Estimated by a model fitted to DFT

* Cc Cu2SnS3(010) on Pnma Sb2S3(100): surrogate r2SCAN+rVV10 interfacial work of separation 0.42 J/m2
* BaO-terminated BaTiO₃(001) covered by In(101): surrogate r2SCAN+rVV10 (remark: this method failed a lab check: a work of adhesion's change between two substrates) interfacial work of separation 0.49 J/m2
* Ti-terminated Ti₂AlC(0001) covered by Cu₃Au(111): surrogate r2SCAN+rVV10 (remark: this method has passed no lab check, and failed one on pairs that react) interfacial work of separation 4.12 J/m2
* cubic antiperovskite Sr₃BiN(110) covered by hexagonal V₂AlC(101̄0): surrogate r2SCAN+rVV10 (remark: this method failed a lab check: work of separation) interfacial work of separation 1.02 J/m2
* orthorhombic Rb₂P₃(111) covered by rhombohedral PdCoO₂(011̄2): surrogate r2SCAN+rVV10 (remark: this method failed a lab check: work of separation) interfacial work of separation 0.85 J/m2
* ε-GaSe(0001) covered by cubic LaTe(100): surrogate r2SCAN+rVV10 (remark: this method failed a lab check: work of separation) interfacial work of separation 0.46 J/m2
* cubic Pd₁₆S₇(110) covered by tetragonal Mo₂N(101): surrogate r2SCAN+rVV10 interfacial work of separation 4.58 J/m2
* Fm-3m Fe3Al(111) on P63/mmc Ti3SiC2(0001): surrogate r2SCAN+rVV10 interfacial work of separation 4.76 J/m2
* cubic GaSb(100) covered by trigonal BaZnO₂(011̄2): surrogate r2SCAN+rVV10 interfacial work of separation 1.21 J/m2
* trigonal Te(101̄0) covered by ζ-Fe2N-type W₂C(101): surrogate r2SCAN+rVV10 (remark: this method failed a lab check: work of separation) interfacial work of separation 3.04 J/m2
* tetragonal Nb₃Si₂(100) covered by B2 PrHg(110): surrogate r2SCAN+rVV10 interfacial work of separation 2.54 J/m2
* monoclinic Nb₂O₅(100) covered by rhombohedral NiS(101̄1): surrogate r2SCAN+rVV10 (remark: this method failed a lab check: work of separation) interfacial work of separation 0.92 J/m2
* rhombohedral Ba₃W₂O₉(011̄2) covered by body-centered cubic K(110): surrogate r2SCAN+rVV10 (remark: this method failed a lab check: work of separation) interfacial work of separation 0.61 J/m2
* hexagonal NbN(101̄1) covered by orthorhombic Zr₃AlN(021): surrogate r2SCAN+rVV10 interfacial work of separation 3.7 J/m2
* W(110) on BaO-ended BaZrO3(001) (cubic perovskite structure): surrogate r2SCAN+rVV10 (remark: this method failed a lab check: a work of adhesion's change between two substrates) interfacial work of separation 1.04 J/m2
* trigonal MgAl₂C₂(0001) covered by rhombohedral Ba₂NF(101̄4): surrogate r2SCAN+rVV10 interfacial work of separation 0.91 J/m2
* cubic LiCl(100) covered by cubic SrPd₂(100): surrogate r2SCAN+rVV10 (remark: this method failed a lab check: work of separation) interfacial work of separation 0.52 J/m2
* orthorhombic Si₂N₂O(110) covered by hexagonal Zn(0001): surrogate r2SCAN+rVV10 (remark: this method failed a lab check: work of separation) interfacial work of separation 1.25 J/m2
* orthorhombic RbO(001) covered by tetragonal CuInS₂(101): surrogate r2SCAN+rVV10 interfacial work of separation 0.37 J/m2
* WB(112) covered by Pd(001): surrogate r2SCAN+rVV10 (remark: this method has passed no lab check, and failed one on pairs that react) interfacial work of separation 4.17 J/m2
* hexagonal Tb(101̄0) covered by inverse perovskite Ti₃InN(100): surrogate r2SCAN+rVV10 interfacial work of separation 2.58 J/m2
* R-3m Ti5Al2C3(0001) on I-42d MgSiAs2(110): surrogate r2SCAN+rVV10 (remark: this method failed a lab check: work of separation) interfacial work of separation 2.96 J/m2
* full-Heusler Co₂FeGa(100) covered by A15 Cr₃Si(100): surrogate r2SCAN+rVV10 interfacial work of separation 4.61 J/m2
* P63/mmc Ti(0001) on R-3m Al4C3(0001): surrogate r2SCAN+rVV10 (remark: this method failed a lab check: work of separation) interfacial work of separation 2.33 J/m2